Machine-learning estimates, not calculations

Task: estimate the ML-HSE06 result for the C_O substitutional defect as a nearest neighbour of the Re_Ga substitutional defect in monoclinic Ga2O3.
Answer: association energy for C_O(+4) + Re_Ga(+3) → C_O–Re_Ga(+7) -2.9 eV

Q: What does ML-predicted HSE06 give for a nearest-neighbor pair of yttrium at a gallium site and silicon replacing an indium atom in InGaZnO4 (P2/m) (an ordered alloy)?
A: The energy released by the reaction Si_In(+1) + Y_Ga(0) → Si_In–Y_Ga(+1) is 0.31 eV.

Task: estimate the surrogate HSE06 result for the F_S-P_Zn pair in zinc-blende ZnS.
Answer: binding energy with pair and constituents neutral 2.43 eV

Q: What does ML-HSE06 give for the Re_In-Ti_In pair in bixbyite In2O3?
A: The neutral-state association energy is -0.24 eV.

Task: estimate the ML-HSE06 result for the O_Al substitutional defect immediately neighbouring an extra H atom between lattice sites in α-Al2O3.
Answer: pair binding energy (O_Al(0) + H_i(+1) → O_Al–H_i(+1)) 1.35 eV

Q: What does ML-HSE06 give for substitutional boron on the aluminum sublattice paired with a Mn_Al substitution in wurtzite AlN?
A: The pair binding energy for a Fermi level at the valence band's top is -0.08 eV.

Task: estimate the ML-HSE06 result for the nearest-neighbour pair of a single Zn atom replacing Si and Ca at a site normally held by Si in diamond cubic Si (Fd-3m).
Answer: binding energy of the 0 complex 2.1 eV

Task: estimate the ML-predicted HSE06 result for the Be_Ca-C_i pair in CaF2 (Fm-3m).
Answer: association energy for Be_Ca(0) + C_i(-1) → Be_Ca–C_i(-1) 1.45 eV

Q: What does surrogate HSE06 give for a single As atom replacing O adjacent to an empty O lattice site in rock-salt MgO?
A: The binding energy for all-neutral constituents is 1.95 eV.

Q: What does ML-estimated HSE06 give for the Si_C-Na_i pair in diamond?
A: The binding energy when E_F lies at the conduction band's bottom is -0.18 eV.

Q: What does surrogate HSE06 give for Te replacing an O atom beside an As_O substitution in quartz (SiO2) (P3221)?
A: The binding energy (positive if they attract) (Fermi level at the valence band's top) is 0.27 eV.

Task: estimate the estimated HSE06 result for F substituting for O next to Mg on the Sn site in rutile SnO2.
Answer: complex binding energy for total charge -1 1.47 eV

Q: What does ML-predicted HSE06 give for P on Si's site next to interstitial K in β-Si3N4?
A: The complex binding energy for total charge +2 is -0.58 eV.

Q: What does surrogate HSE06 give for the Ti-on-Si substitution directly beside substitutional Ti on the Si site in orthorhombic Si2N2O?
A: The binding energy (positive if they attract) (Ti_Si(0) + Ti_Si(0) → Ti_Si–Ti_Si(0)) is 0.24 eV.

Q: What does ML-predicted HSE06 give for a Mg_Zn substitution beside Cl substituting for Se in zinc-blende ZnSe (F-43m)?
A: The binding energy (positive if they attract) (Cl_Se(+1) + Mg_Zn(0) → Cl_Se–Mg_Zn(+1)) is 0.25 eV.

Task: estimate the ML-estimated HSE06 result for a single Mn atom replacing B and the S-on-N substitution on neighbouring sites in BN (F-43m).
Answer: neutral complex dissociation energy 3.81 eV

Q: What does ML-HSE06 give for Na on the Zn site next to Se on the O site in wurtzite ZnO?
A: The binding energy (Fermi level at mid-gap) is -0.11 eV.

Task: estimate the ML-predicted HSE06 result for a complex of substitutional silver on the gallium sublattice and tungsten in place of one gallium atom in wurtzite GaN.
Answer: binding energy at E_F = mid-gap 2.29 eV

Q: What does estimated HSE06 give for the first-neighbour pair formed by a single Y atom replacing Hf and the W-on-Zr substitution in Hf0.5Zr0.5O2 in hafnia's polar orthorhombic form, with Hf and Zr in alternate (001) planes?
A: The binding energy of the pair in charge state 0 is 0.33 eV.

Q: What does ML-estimated HSE06 give for the Cd_Ge substitutional defect directly beside a vacancy on the O sublattice in rutile GeO2?
A: The defect-pair binding energy for Cd_Ge(0) + v_O(+2) → Cd_Ge–v_O(+2) is 1.05 eV.

Task: estimate the ML-predicted HSE06 result for Hf at a site normally held by C and Te at a site normally held by C on neighbouring sites in 3C-SiC (F-43m).
Answer: complex binding energy for total charge +1 0.19 eV

Q: What does surrogate HSE06 give for Sc substituting for In and N at a site normally held by P on neighbouring sites in zinc-blende InP?
A: The binding energy with the Fermi level at the valence band's top is 0.2 eV.

Task: estimate the ML-predicted HSE06 result for interstitial C immediately neighbouring P at a site normally held by Al in zinc-blende AlAs (F-43m).
Answer: binding energy (Fermi level at mid-gap) 1.96 eV

Q: What does estimated HSE06 give for Si on O's site next to W on Zr's site in m-ZrO2?
A: The binding energy for all-neutral constituents is 2.52 eV.

Task: estimate the ML-HSE06 result for O at an interstitial site and As occupying one Zn site side by side in cubic ZnTe.
Answer: binding energy with pair and constituents neutral 0.27 eV

Q: What does ML-predicted HSE06 give for the nearest-neighbour configuration of the Na interstitial and substitutional K on the Hf site in monoclinic HfO2?
A: The fixed-charge binding energy (q = -2) is 1.05 eV.

Q: What does ML-predicted HSE06 give for substitutional Fe on the Cd site paired with a vacancy left by a missing Te atom at nearest-neighbour distance in zinc-blende CdTe?
A: The binding energy with the Fermi level at mid-gap is 0.2 eV.

Q: What does ML-estimated HSE06 give for the nearest-neighbour configuration of the Ga vacancy and S substituting for P in zinc-blende GaP (F-43m)?
A: The association energy for S_P(+1) + v_Ga(-1) → S_P–v_Ga(0) is 1.17 eV.

Task: estimate the ML-predicted HSE06 result for the Cl_Se-Ti_W pair in bulk 2H-WSe2.
Answer: binding energy at E_F = the valence band's top 0.82 eV

Task: estimate the ML-HSE06 result for a vacancy of S next to interstitial Be in 2H-WS2.
Answer: binding energy of the neutral pair 2.18 eV

Task: estimate the surrogate HSE06 result for a La_B substitution paired with tungsten substituting for boron in cubic BAs (F-43m).
Answer: fixed-charge binding energy (q = +2) 0.16 eV

Task: estimate the ML-estimated HSE06 result for a complex of carbon in place of one sulfur atom and a sodium atom at an interstitial site in 2H-MoS2 (P63/mmc).
Answer: binding energy (positive if they attract) (Fermi level at the valence band's top) 0.32 eV